Machine-learning estimates, not calculations

We ran ML-r²SCAN on Ar_i diffusion in ordered ferroelectric Hf0.5Zr0.5O2 (q=0) and found that its migration barrier is 1.5 eV.
When In migration by the vacancy mechanism in ZrO2 [P42/nmc] (tetragonal, on Zr's site, paired with a vacancy of Zr, charge -5) is calculated with estimated r²SCAN, the migration barrier is 2.72 eV.
When O_i diffusion in 3C-carborundum (q=-2) is calculated with ML-estimated HSE06, the migration barrier is 3.03 eV.
When Hf-vacancy-assisted migration of Hf-site Y in polar orthorhombic hafnium dioxide (q=-5) is calculated with ML-r²SCAN, the migration barrier is 2.87 eV.
When interstitial vanadium diffusion in hexagonal lanthanum(III) oxide (q=+1) is calculated with ML-predicted r²SCAN, the migration barrier is 1.34 eV.
When Zn-vacancy-assisted migration of Zn-site Sr in wurtzite zinc monoxide (q=-2) is calculated with estimated HSE06, the migration barrier is 1.51 eV.
When Ti_i diffusion in zincblende cadmium(II) telluride (q=+1) is calculated with ML-HSE06, the migration barrier is 1.07 eV.
When Mo_i diffusion in zincblende indium monophosphide (q=+2) is calculated with estimated HSE06, the migration barrier is 1.36 eV.
When Se migration by the vacancy mechanism in TiO2 [P42/mnm] (rutile, on O's site, paired with a vacancy of O, charge 0) is calculated with surrogate r²SCAN, the migration barrier is 2.54 eV.
We ran ML-predicted HSE06 on Ru_i diffusion in bixbyite indium sesquioxide (q=+3) and found that its migration barrier is 1.68 eV.
We ran ML-r²SCAN on Fe_i diffusion in tetragonal tin(II) oxide (q=+3) and found that its migration barrier is 0.76 eV.
When Si_i diffusion in rhombohedral lanthanum aluminum oxide (q=0) is calculated with ML-r²SCAN, the migration barrier is 1.32 eV.
When Ga_i diffusion in bixbyite yttrium(III) oxide (q=-1) is calculated with ML-estimated HSE06, the migration barrier is 1.09 eV.
When Si_i diffusion in ordered zincblende In0.5Ga0.5As (q=+4) is calculated with ML-estimated r²SCAN, the migration barrier is 1.52 eV.
When Be-vacancy-assisted migration of Be-site W in wurtzite beryllium monoxide (q=+2) is calculated with estimated HSE06, the migration barrier is 3.02 eV.
We ran ML-estimated r²SCAN on Nb_i diffusion in α-quartz germanium oxide (q=+5) and found that its migration barrier is 1.4 eV.